| crystal | theory | remark | density [g/cm3] |
|---|---|---|---|
| amorphous CoFeB (atomic ratio Co:Fe:B = 57:27:16) | ML-DFT (r2SCAN) | a learned potential made the glass | 8.12 |
| amorphous SiAsPSe (atomic ratio Si:As:P:Se = 12:7:22:59) | ML-r2SCAN+rVV10 | a learned potential made the glass | 3.57 |
| amorphous SbSeS (atomic ratio Sb:Se:S = 39:46:15) | ML-r2SCAN+rVV10 | a learned potential made the glass | 4.95 |
| amorphous Y77Si23 oxynitride with 42% N | ML-r2SCAN+rVV10 | a learned potential made the glass | 4.75 |
| amorphous Sn24.2Zn8.3Ge3.6O63.9 | ML-r2SCAN+rVV10 | a learned potential made the glass | 6.23 |
| amorphous GaSbTe (atomic ratio Ga:Sb:Te = 11:15:74) | ML-r2SCAN+rVV10 | a learned potential made the glass | 5.71 |
| amorphous P13.3Zr11.2Ta5.7O69.8 | ML-r2SCAN+rVV10 | a learned potential made the glass | 4.41 |
| amorphous CoTaFe (atomic ratio Co:Ta:Fe = 64:20:16) | ML-DFT (r2SCAN) | a learned potential made the glass | 11.14 |
| hafnium germanium zinc oxide glass (Ge/(Hf+Ge+Zn) = 0.13, Zn/(Hf+Ge+Zn) = 0.1) | ML-r2SCAN+rVV10 | a learned potential made the glass | 8.57 |
| amorphous Si–Al–O–N (34.8 at.% Si, 1.8 at.% Al, 45.7 at.% O and 17.8 at.% N) | ML-r2SCAN+rVV10 | a learned potential made the glass | 2.53 |
| amorphous GeSiSe (atomic ratio Ge:Si:Se = 12:44:44) | ML-r2SCAN+rVV10 | a learned potential made the glass | 3.54 |
| amorphous FeCrSi (atomic ratio Fe:Cr:Si = 69:8:23) | ML-DFT (r2SCAN) | a learned potential made the glass | 6.81 |